According to ML-r2SCAN+U, FeMnMg4O6 [Cmme] has a CBM effective mass of 0.47 m_0. According to ML-r2SCAN, BiGaPt2Hf2 [I-42d] has a CBM effective mass of 0.65 m_0. According to ML-r2SCAN+U, olivine-type CoLiAsO4 has a CBM effective mass of 0.51 m_0. At the ML-r2SCAN+U+rVV10 level, Co2V3Li6Br16 [P-1] shows a CBM effective mass of 19.5 m_0. According to ML-r2SCAN+rVV10, Ta2Zr4BeBr12 [P-1] has a CBM effective mass of 5.3 m_0. At the ML-r2SCAN+rVV10 level, SnSb2O7 [Pnna] shows a CBM effective mass of 0.264 m_0. According to ML-r2SCAN+rVV10, Eu2Pr3La5F30 [P63] has a CBM effective mass of 47 m_0. According to ML-HSE06 with spin-orbit coupling where it matters, over all directions, Ag2Zn6ScSbO10 [P21] has a CBM effective mass of 0.55 m_0. At the ML-r2SCAN level, ZnBeSe2 [I-42d] shows a CBM effective mass of 0.31 m_0. At the ML-r2SCAN+U level, Cu4CoFe2AlO8 [P3m1] shows a CBM effective mass of 6.8 m_0. At the ML-r2SCAN level, Sr6Mg7H26 [Immm] shows a CBM effective mass of 0.79 m_0. At the ML-r2SCAN, without spin-orbit coupling, over all directions level, MgZnPN3 [Ccce] shows a CBM effective mass of 0.40 m_0. According to ML-r2SCAN+rVV10, BiTlK2I6 [R3] has a CBM effective mass of 0.78 m_0. At the ML-r2SCAN+U level, TaNiSr4O8 [Cmmm] shows a CBM effective mass of 1.34 m_0. According to ML-r2SCAN+rVV10, NH4Gd(C2O4)2·H2O [P2/c] has a CBM effective mass of 3.7 m_0. At the ML-r2SCAN level, PtNa2Se3 [Pba2] shows a CBM effective mass of 0.52 m_0. According to ML-r2SCAN, Zn2GdCeAs2O2 [P4mm] has a CBM effective mass of 0.52 m_0. At the ML-HSE06 with spin-orbit coupling where it matters, over all directions level, In2BaSe2 [R-3m] (carriers: both) shows a CBM effective mass of 0.40 m_0. According to ML-r2SCAN+rVV10, ZnMgRb2P2 [Ibam] has a CBM effective mass of 0.35 m_0. According to ML-r2SCAN+rVV10, NH4AlO2 [Pm] has a CBM effective mass of 0.48 m_0. According to ML-r2SCAN, Bi2In2V6Sr6O27 [P21/c] has a CBM effective mass of 7.4 m_0. According to ML-r2SCAN+rVV10, RbFrTeP2SeO4 [P21/c] has a CBM effective mass of 1.70 m_0. According to ML-r2SCAN+rVV10, C7Ga9N2NaO6 [P-1] has a CBM effective mass of 1.08 m_0. At the ML-r2SCAN+rVV10 level, N2H7BF4 [P-1] shows a CBM effective mass of 0.62 m_0.